ML-r2SCAN predicts that Na4TiO4 [P-1, #2] has a static dielectric constant κ of 6.32. ML-r2SCAN predicts that the interface between Fe2P and Si(001) has an interface energy of 2.19 J/m2. ML-r2SCAN and r2SCAN+rVV10 predicts that Gd6CrSi2S14 [P1, #1] has a static dielectric constant κ of 15.7. ML-HSE06 predicts that glassy Si26.7Sr5.9Mg4O63.4 (remark: a learned potential made the glass) has a predicted electronic band gap taking tail states into account of 5.49 eV. ML-HSE06 with spin-orbit coupling where it matters, averaged at 300 K, over all directions predicts that Li3Nb3Zn4Pd3S16 [P1, #1] has an average effective mass of holes with the HSE06 hybrid functional of 2.66 mₑ. ML-r2SCAN gives FeCuNi3Au3 [P4mm, #99] a rigidity modulus of 44.0 GPa. ML-HSE06 gives the (311) face of Mn2GeO4 [Fd-3m, #227] (from the bulk band edges) an ionisation energy of 5.95 eV. ML-r2SCAN gives SrCaMg3 [Cmcm, #63] an ω_p of 4.34 eV. ML-r2SCAN gives glassy Al18.9Y11.4Sc5.5Si3.5O60.7 (remark: a learned potential made the glass) an energy of formation (E_form) of -3.39 eV/atom. ML-r2SCAN predicts that melt-quenched amorphous iridium-tungsten-tantalum (59 at.% Ir, 37 at.% W and 4 at.% Ta) (remark: a learned potential made the glass) has a formation energy relative to the pure elements of -0.03 eV/atom. ML-r2SCAN+rVV10 with HSE06 band edges gives Ta(110) on La2O3(0001) (A-type sesquioxide structure) an E_c − E_F at the interface of 1.10 eV. an ML model of a learned potential predicts that glassy Si28.7Ti4.2Al2.1O57.2N7.8 has a ρ of 2.42 g/cc.